Estimates, from a fitted model

Columns: ML-estimated highest optical mode frequency [meV]; ML-estimated thermal conductivity [W/(m K)]; ML-estimated volume modulus [GPa]; ML-estimated melting point [K]
DyVCo$_{2}$O$_{6}$: 103, 2.7, 121, 1600
F$_{6}$Br$_{4}$Se$_{2}$: 71.2, 0.9, 9.6, 280
CuBrSe2: 27.3, 1.5, 27.7, 620
CoN$_{3}$: 213, 21, 107, 840
EuSi2Au: 47.8, 10, 87, 1500
CsSrCIO3: 191, 1.0, 29.8, 1200
ScI$_{3}$: 30.7, 1.2, 13.9, 1000
Sc$_{3}$Fe$_{2}$I$_{4}$Br$_{9}$: 34.2, 1.0, 14.9, 800
PCu$_{4}$S$_{3}$: 57.2, 1.3, 77, 1200
Cs$_{3}$CoO$_{3}$: 81.1, 0.8, 26.4, 970
BaCu$_{2}$SnTe$_{4}$: 24.7, 0.9, 33.5, 1000
CuPt$_{2}$H: 74.3, 68, 208, 1200
VSiP: 58.6, 15, 157, 1800
Tm$_{4}$Zr$_{3}$O$_{12}$: 97.1, 2.1, 167, 2600
InLi$_{3}$S$_{3}$: 52.4, 3.1, 36.0, 1200
Y$_{2}$ScCoO$_{6}$: 85.7, 2.9, 179, 2200
Al$_{2}$PdS$_{4}$: 63.3, 4.6, 40.3, 1300
RbPbB$_{5}$O$_{9}$: 186, 2.4, 42.9, 1100
Ca2CuTeS6: 49.6, 1.1, 41.3, 990
SrHClO: 314, 2.8, 35.8, 1000
RbAs$_{3}$: 39.6, 1.2, 13.1, 760
Co(NaO)2: 74.7, 3.9, 59, 1300
CdC$_{2}$Tl$_{2}$: 72.9, 11, 72, 850
Sr1.92Ca0.08Fe0.47Ni0.5Te0.94O6: 94.2, 2.6, 144, 1700
Y$_{0.9}$Eu$_{0.1}$H$_{3}$O$_{3}$: 444, 2.9, 72, 970
KCrBiP$_{2}$HO$_{9}$ (P$\bar{1}$, no. 2): 211, 1.6, 56, 1200
TmV$_{0.1}$As$_{0.9}$O$_{4}$: 113, 6.6, 144, 1800
CdH$_{2}$ClO$_{3}$F: 284, 1.1, 28.4, 550
S2SbSm4: 31.2, 3.8, 70, 2000
Na$_{4}$ZnP$_{2}$: 48.2, 2.3, 26.8, 1100
TiO$_{1.94}$S$_{0.06}$: 102, 4.9, 191, 1900
Rb$_{2}$Nd$_{2}$Ti$_{3}$O$_{10}$: 104, 1.7, 108, 1800